ML-r2SCAN with HSE06 band edges gives BaSi6 on AlGaN2(0001) (remark: this method failed a lab check) a Schottky barrier to the conduction band of 0.49 eV. ML-r2SCAN+U predicts that monoclinic Ba₂CeMnO₅ in P2₁/c, monoclinic has a predicted VBM–CBM gap of 1.38 eV. ML-RPBE gives a (113)-oriented surface of orthorhombic FeNi₃Pt₂ in Fmm2, orthorhombic an Ead of H using RPBE of -0.43 eV. ML-r²SCAN predicts that a (100)-oriented surface of tetragonal Ta₄NiB in P4/mcc, tetragonal has an E_ads(F) from r2SCAN of -2.39 eV. ML-HSE06+SOC gives InP/In0.6875Al0.1875Ga0.125As0.8125Sb0.1875 on InP(110) (remark: this method failed a lab check) a VBO (InP relative to In₀.₆₈₇₅Al₀.₁₈₇₅Ga₀.₁₂₅As₀.₈₁₂₅Sb₀.₁₈₇₅) of -0.71 eV. ML-r2SCAN with HSE06 band edges gives a carbon atom occupying a nitrogen lattice site (C(N)) in cubic silicon nitride (Si₃N₄) in Fd3̄m, cubic (remark: further charges may be stable) an ε(+/0) − Ev of 1.24 eV. ML-r²SCAN gives RhSi on AlSb(110) an interfacial energy per unit area (γ_int) of 0.78 J/m2. ML-HSE predicts that a carbon atom occupying an oxygen lattice site (C(O)) in orthorhombic strontium yttrium oxide (SrY₂O₄) in Cmcm, orthorhombic (remark: further charges may be stable) has an ε(0/-) − Ev of 3.09 eV. ML-r²SCAN gives orthorhombic Nb₁₅FeAs₁₆ in Cmm2, orthorhombic a G of 88 GPa. ML-r²SCAN gives TaPtGe in Pnma a G of 57 GPa. ML-r2SCAN+rVV10 predicts that a dilute Co impurity in monoclinic tellurium (Te) in C2/m, monoclinic has a ΔH_sol (elemental solute reference) of 0.25 eV. ML-r²SCAN gives a single Ag ↔ Ca site swap in tetragonal CaAg₄ in I4/m, tetragonal (charge: 0) a ΔE for site exchange of a nearby atom pair of 1.21 eV. ML-r2SCAN+rVV10 with HSE06 band edges predicts that Si on Ge's site in Zn4Ge3Se10 in I-42d (in the growth that favours it most) (remark: further charges may be stable) has an E_form (EF at midgap) of 0.05 eV. ML-r2SCAN+U gives triclinic Mn₂TaP₃O₁₂ in P1, triclinic an electron band mass of 6.0 m₀. ML-r2SCAN+rVV10 gives monoclinic Tl₃Sr₂PaS₆ in C2/m, monoclinic a G of 20.4 GPa. ML-r2SCAN+rVV10 predicts that cubic RhZn₄ in Ia3̄d, cubic has a bulk modulus K of 122 GPa. ML-r²SCAN gives triclinic FeSc₈V₇O₃₂ in P1, triclinic a predicted VBM–CBM gap of 1.20 eV. ML-G0W0 with spin-orbit coupling gives monoclinic Ga₂Ti₂O₇ in C2/m, monoclinic a predicted VBM–CBM gap of 5.33 eV. ML-r2SCAN+rVV10 gives melt-quenched amorphous germanium-selenium-sulfur (17 at.% Ge, 45 at.% Se and 38 at.% S) (remark: a learned potential made the glass) a ΔEf of -0.08 eV atom⁻¹. ML-HSE06+SOC predicts that a Si₁₋ₓGeₓ (x = 0.15625)/Si₁₋ₓSnₓ (x = 0.09375) heterostructure on a (110) GaAs substrate (remark: this method failed a lab check) has a VBO (Si₀.₈₄₃₇₅Ge₀.₁₅₆₂₅ relative to Si₀.₉₀₆₂₅Sn₀.₀₉₃₇₅) of -0.04 eV. ML-r²SCAN predicts that a neutral O vacancy in Ca2ScMoO6 in C2/m (O-rich) has a formation enthalpy of 5.23 eV. ML-r²SCAN predicts that monoclinic K₄Ba₉ZrSi₁₉As₁₂P₁₈ in C2/c, monoclinic has a predicted VBM–CBM gap of 0.66 eV. ML-r²SCAN gives the Mg₃La/β-Ga₂O₃(001) interface an interfacial energy per unit area (γ_int) of -5.08 J/m2. ML-r2SCAN+rVV10 predicts that the Pd(001)/Ta₂B(101) interface (remark: this method failed a lab check) has an interfacial work of separation of 5.17 J/m2.